Surrogate-model predictions

When Mg3Ti2O7 (P-1) is calculated with ML-r2SCAN+U (remark: without LO-TO splitting), the highest-frequency Γ mode without LO–TO splitting is 783 cm⁻¹. We ran ML-r2SCAN+U on CsMo<sub>3</sub>[AlP<sub>2</sub>O<sub>8</sub>(OH)<sub>2</sub>]<sub>2</sub>·2H<sub>2</sub>O (C2/m) (remark: without LO-TO splitting) and found that its highest-frequency Γ mode without LO–TO splitting is 3503 cm⁻¹. We ran ML-r2SCAN+U on Ca<sub>4</sub>Nb<sub>2</sub>O<sub>9</sub> (Pbcn) (remark: without LO-TO splitting) and found that its highest-frequency Γ mode without LO–TO splitting is 825 cm⁻¹. We ran ML-r2SCAN+rVV10 on Sb2Ni2S5 (P-3m1) (remark: without LO-TO splitting) and found that its highest-frequency Γ mode without LO–TO splitting is 335 cm⁻¹.